Q: What does an ML model of the study of adsorption in HSE06 (starting from r²SCAN+rVV10's structures) give for the (10-1) surface of Cu2CaBi2S5 in Cm?
A: The CO adsorption energy (HSE06) is -0.5 eV.

Q: What does ML-BEEF-vdW, on RPBE's structures give for Cu3SbSe4 (210) in P-43m, #215?
A: The E_ads of CO (BEEF-vdW) is -0.5 eV.

Q: What does ML-r2SCAN give for OsMn3 (0001) in P63/mmc, #194?
A: The O adsorption energy (r2SCAN) is -1.4 eV.

Task: estimate the ML-r2SCAN result for Ag2La13 (101) in P-1, #2.
Answer: NH2 adsorption energy (r2SCAN) -1.7 eV

Task: estimate the ML-r2SCAN result for Co2BaB2 (211) in I4/mmm, #139.
Answer: H adsorption energy (r2SCAN) -0.8 eV

Task: estimate the ML-RPBE result for the (011) surface of Ba3RhSi4 in Pm.
Answer: RPBE-calculated oxygen adsorption energy ΔE_O* -1.6 eV

Q: What does ML-RPBE give for Th3BaCN3 (01-18) in R3m, #160?
A: The RPBE-calculated hydrogen adsorption energy ΔE_H* is -0.5 eV.

Task: estimate the ML-RPBE result for a (101)-oriented surface of lanthanum aluminium oxide (LaAlO3) in Imma, #74.
Answer: RPBE-calculated carbon adsorption energy ΔE_C* 4.7 eV